Cu2MgGeTe4 (I-42m, #121), Cr substitutional on Mg / ML-DD-RSH-CAM (remark: further charges may be stable) / transition level above valence band (0/-1): 0.83 eV
SrGaTaO5 (C2/c, #15), Li substitutional on Sr / ML-r2SCAN with HSE06 band edges (remark: further charges may be stable) / transition level above valence band (0/-1): 1.23 eV
RbDyS2 (R-3m, #166), Fe substitutional on Dy / ML-DD-RSH-CAM (remark: further charges may be stable; 4f levels left out) / transition level above valence band (0/-1): 1.85 eV
WMoSe2S2 (P-6m2, #187), Ti substitutional on W / ML-r2SCAN+rVV10 with HSE06 band edges (remark: further charges may be stable) / transition level above valence band (0/-1): 0.20 eV
AgMg2AlTe4 (I-42m), Ag vacancy / ML-r2SCAN+rVV10 with HSE06 band edges (remark: further charges may be stable) / transition level above valence band (0/-1): 0.28 eV
Be2Ge2As3P (C2), Ni on Ge's site / ML-r2SCAN with HSE06 band edges (remark: further charges may be stable) / transition level above valence band (0/-1): 0.40 eV
Be2Si2AsP3 (C2, #5), C substitutional on As / ML-r2SCAN with HSE06 band edges (remark: further charges may be stable) / transition level above valence band (0/-1): 0.06 eV
CaIn2P2 (P63/mmc), H on P's site / ML-r2SCAN with HSE06 band edges (remark: further charges may be stable) / transition level above valence band (0/-1): 0.54 eV